ML-DFT (r2SCAN) gives ZrPdSn (space group Pnma) a Drude plasma energy ħΩ_p of 1.25 eV.